Properties predicted by machine learning for materials that may not exist (not calculations)

ML-r²SCAN+rVV10 run on HfO2-SiO2-Bi2O3 glass (molar ratio 59.3:30.8:9.9) (remark: a learned potential made the glass) finished: density = 7.29 g/cm^3